{"compound": "Cs₅AgO₂Te", "space_group": "P4/mmm", "system": "(112) surface, from the bulk band edges", "method": "ML-HSE06", "ionization energy [eV]": 2.54}
{"compound": "Al0.875Ga0.125N/Mg0.125Cd0.1875Zn0.6875O on ZnO(10−10)", "method": "ML-HSE06+SOC", "remark": "this method failed a lab check", "hole barrier from the first layer into the second [eV]": -0.36}
{"compound": "amorphous hafnium-antimony (21 at.% Hf and 79 at.% Sb)", "method": "ML-r²SCAN with HSE06's shift", "remark": "a learned potential made the glass; this method failed a lab check", "estimated Tauc gap [eV]": 1.06}
{"compound": "La₂₄Mg₃Zr₂CoGe₉", "space_group": "P4̄m2", "method": "ML-r²SCAN", "plasma frequency [eV]": 1.54}
{"compound": "6H-SiC (0001) covered by TiB", "method": "ML-r²SCAN with HSE06 band edges", "remark": "this method failed a lab check", "electron barrier [eV]": 0.74}
{"compound": "TiInFeCu₄Te₁₁Pd₆", "space_group": "R3m", "method": "ML-r²SCAN+rVV10", "formation energy [eV/atom]": -0.28}
{"compound": "Nb₂IrO₅Br₆", "space_group": "C2", "method": "ML-r²SCAN+D4", "shear modulus [GPa]": 15.5}
{"compound": "Zn₅SeS₄", "space_group": "I4̄", "method": "ML-HSE06", "estimated band gap [eV]": 3.17}
{"compound": "Y3Ni4In4", "space_group": "Immm", "method": "ML-r²SCAN", "plasma frequency [eV]": 3.57}
{"compound": "ZnIn₂SeO₃", "space_group": "P2/m", "method": "ML-r²SCAN+rVV10", "mean lattice thermal conductivity with one isotope of each element at 300 K by the Boltzmann equation in r2SCAN [W/(m K)]": 7.9}
{"compound": "MgZn₃Te₄", "space_group": "I4̄2m", "method": "ML-r²SCANh", "static dielectric constant": 9.2}
{"compound": "two-layer TcTe₂", "method": "ML-r²SCAN+rVV10", "remark": "this method failed a lab check", "work of separation [J/m²]": 0.329}
{"compound": "BiHg₂Te₄", "space_group": "P3̄m1", "system": "neutral tellurium monovacancy, under tellurium-rich conditions", "method": "ML-r²SCAN", "formation energy [eV]": 0.54}
{"compound": "ZnS₂O₇", "space_group": "P6̄2m", "system": "(202̄1) surface", "method": "ML-RPBE", "adsorption energy of CO by RPBE [eV]": -0.42}
{"compound": "BaLi2S2", "space_group": "I41/amd", "system": "neutral Ba vacancy, Ba-rich", "method": "ML-r²SCAN+rVV10", "formation energy [eV]": 7.63}
{"compound": "Ge covered by Dy₀.₇Ga₀.₃O₁.₅", "method": "ML-r²SCAN with hybrid band edges", "remark": "a learned potential made the glass; this method failed a lab check; 4f levels left out", "electron barrier [eV]": 2.12}
{"compound": "MgPd (100) (Pm3̄m) grown on KBrO₃ (112̄0) (R3m)", "method": "ML-r²SCAN+rVV10", "remark": "this method failed a lab check", "work of separation [J/m²]": 1.46}
{"compound": "Mg₃ZnO₄", "space_group": "I4̄3m", "system": "(110) surface, from the bulk band edges", "method": "ML-HSE06", "ionization energy [eV]": 6.21}
{"compound": "MoMn₂SnO₆", "space_group": "R3", "system": "for T = 300 K", "method": "ML-r²SCAN+U", "isotopically pure lattice thermal conductivity [W/(m K)]": 5.8}
{"compound": "Cs₂NaErF₆", "space_group": "Fm3̄m", "method": "ML-r²SCAN, quasi-harmonic to first order", "mean linear thermal expansion at 300 K by r2SCAN [10⁻⁶/K]": 27.9}
{"compound": "Ti₅VGa₅", "space_group": "C2/m", "method": "ML-r²SCAN", "phonon-limited resistivity at 300 K [μΩ cm]": 85}
{"compound": "ZrMoBN", "space_group": "Cmcm", "system": "(041) surface", "method": "ML-r²SCAN", "surface energy [J/m2]": 2.41}
{"compound": "KScO₂", "space_group": "R3̄m", "method": "ML-HSE06", "electronic permittivity": 3.40}
{"compound": "MgW₂O₇", "space_group": "P2₁/c", "method": "ML-r²SCAN", "electronic permittivity by r2SCAN": 3.37}